Surrogate-model predictions

{"formula": "monoclinic ZnSiO3 (100) on an orthorhombic GdAlO3 (110) substrate", "xc": "ML-predicted r2SCAN+rVV10", "work of separation (WoS) [J/m2]": 1.9}
{"formula": "orthorhombic NbB (010) on a rhombohedral TeO3 (01-12) substrate", "xc": "ML-predicted r2SCAN+rVV10", "remark": "this method failed a lab check: work of separation", "work of separation (WoS) [J/m2]": 7.1}
{"formula": "Rh (001)–monoclinic tungsten trioxide-structured WO3 (010) interface", "xc": "ML-predicted r2SCAN+rVV10", "remark": "this method failed a lab check: a work of adhesion's change between two substrates", "interfacial cleavage energy [J/m2]": 0.9}
{"formula": "Pa-3 PdAs2(110) on P-6m2 WN(10-12)", "xc": "ML-predicted r2SCAN+rVV10", "work of separation (WoS) [J/m2]": 3.2}
{"formula": "TiAl(101) on Nb2C(01−12) (anti-CdI2 structure)", "xc": "ML-predicted r2SCAN+rVV10", "remark": "this method has passed no lab check, and failed one on pairs that react", "interfacial cleavage energy [J/m2]": 3.3}
{"formula": "P63/mmc V2GaC(0001) on I4/mmm In(101)", "xc": "ML-predicted r2SCAN+rVV10", "work of separation (WoS) [J/m2]": 3}
{"formula": "cubic HoHg (111) on a cubic ZrO2 (110) substrate", "xc": "ML-predicted r2SCAN+rVV10", "remark": "this method failed a lab check: work of separation", "work of separation (WoS) [J/m2]": 2}
{"formula": "P63/mmc Ti3Al(0001) on Cm ScAl3N4(010) [wurtzite (11-20)]", "xc": "ML-predicted r2SCAN+rVV10", "remark": "this method failed a lab check: work of separation", "work of separation (WoS) [J/m2]": 2.6}